These calculated values have been blurred a little, so none is exact.

Estimated partition energy (inside Si0.5Ge0.5 less inside Si) for boron occupying Ge or Si lattice sites at the interface of Si0.5Ge0.5 on (111)-oriented silicon (1.95 × 10¹⁴ atoms per square centimeter) (remark: the alloy is an ordered stand-in) (approximate HSE06): -0.4 eV.
The partition energy (inside Si0.5Ge0.5 less inside Si) that approximate r2SCAN assigns to Cu in an interfacial interstitial site of the Si0.5Ge0.5/Si(001) heterostructure (1.69 × 10¹⁴ atoms per square centimeter) (remark: another sort of site lies lower; the alloy is an ordered stand-in) is about 0.28 eV.
The approximate r2SCAN number for the partition energy (inside In0.5Al0.5As less inside InP) of F as an interstitial at the interface of In0.5Al0.5As on InP(001) (1.43×10¹⁴ per cm²) is -0.61 eV.
With the approximate HSE06 functional, the partition energy (inside Ge less inside Si) for gallium occupying Ge or Si lattice sites at the interface of germanium on (111)-oriented silicon (1.95 × 10¹⁴ atoms per square centimeter) works out to -0.73 eV.
For arsenic occupying Ge or Si lattice sites at the interface of Si0.5Ge0.5 on (001)-oriented silicon (1.69 × 10¹⁴ atoms per square centimeter) (remark: the alloy is an ordered stand-in), we find the approximate HSE06 partition energy (inside Si0.5Ge0.5 less inside Si) to be 0.08 eV.
In this work, the partition energy (inside AlAs less inside GaAs) for O_As at the AlAs/GaAs(001) interface (1.56 × 10¹⁴ atoms per square centimeter) (remark: a nearly equal site gives another shift) at the approximate r2SCAN level is -1.0 eV.
The approximate HSE06 result for the partition energy (inside In0.5Al0.5P less inside In0.5Ga0.5P) of substitutional Fe on the Al, Ga or In site at the In0.5Al0.5P/In0.5Ga0.5P(001) heterointerface (1.55 × 10¹⁴ atoms per square centimeter) is about 0.0 eV.
